{"formula": "B7 Mn11 Nb1 Sc2 V1", "sg": "P-1", "xc": "ML-r²SCAN", "electron-phonon resistivity at 300 K [μΩ cm]": 77}